Crystal, Space group, Case, Functional, Remark, Result
Zr, "P6_3/mmc, hexagonal", dilute Ti dopant, ML-r²SCAN, -, heat of solution from its element 0.3 eV
Ti3Al(20-21) contact to AuI(001), -, -, ML-r²SCAN+rVV10 with HSE06 band edges, this method failed a lab check, electron barrier 1.6 eV